Estimates, from a fitted model

Columns: ML-estimated dielectric constant; ML-estimated enthalpy of formation from the elements [eV/atom]; ML-estimated melting point [K]; ML-estimated room-temperature thermal conductivity [W/m·K]
Ca₀.₉₅Cu₀.₀₅Co₀.₉₂Al₀.₁₆Si₁.₉₂O₆, 8.3 -2.92 1651 3.90
I4/mcm KSb₃, 20.7 -0.24 704 1.45
MoTiSr₂O₆, 34.2 -3.02 2271 6.0
SnZn₂Br₆, 11.5 -0.99 563 0.66
CoTeSeO₆, 8.5 -1.10 1082 2.76
ReCs₅O₆, 10.8 -1.83 1021 0.69
LuLiO₂, 12.8 -3.23 2225 6.0
CdP₂Zn₂, 24.6 -0.30 1179 2.15
Pd₂Co₂Y₄Se₁₃S, 16.6 -1.12 1263 1.46
K₃Sb₂Br₉, 14.4 -1.23 786 0.407
GdTi₀.₉₄H₀.₀₆TaO₆, 35.5 -3.40 2000 2.18
NaCaAs, 13.9 -1.02 1462 2.60
NdLaO₃, 28.7 -3.74 2478 2.18
I4/m TaTbBa₂O₆, 34.6 -3.49 2803 2.62
Pa-3 NiP2O6, 6.1 -2.19 1386 5.8
TbCa₄As₃O₁₀, 10.7 -2.70 1453 1.81
Ti₂NbV₅O₁₉, 22.3 -2.59 1391 3.14
VCaLiO₄, 9.1 -2.82 1541 3.92
YSbTeSe2, 52 -1.06 1256 0.89
La2Si3O9, 9.8 -3.47 1638 2.49
V₂ZnSe₆, 21.5 -0.68 1125 1.99
Co3Sr2Nb4O15, 25.4 -2.61 1705 1.55
Li₂PH₃O₅, 5.5 -1.98 747 1.56
Mo₂Ca₃O₇, 15.6 -2.75 1802 3.99
Ba2Mg0.9Zn0.1WO6, 18.7 -3.00 2152 3.57
RhBiSO₆, 18.2 -1.32 1158 2.91
PbTi₀.₈₂Hf₀.₁₈O₃, 126 -2.56 1388 1.69
FeKAs₂O₇, 9.5 -1.67 1191 3.31
V₃Ag₃Tl₂O₁₂, 12.3 -1.51 1028 1.08
SrSbO₂N, 13.8 -1.69 1248 2.48
TaYSe₄, 21.5 -1.34 1545 1.49
Nd₀.₅La₀.₅BrO, 14.7 -3.31 1626 2.10